## Y4PdNi2Al (Cmmm)
ML-DFT-r2SCAN results
interband ε2 (1.5 eV): 14

## CdNi2AsO6 (P1)
ML-r2SCAN+U shifted to the HSE06 gap results
Abbe number: 7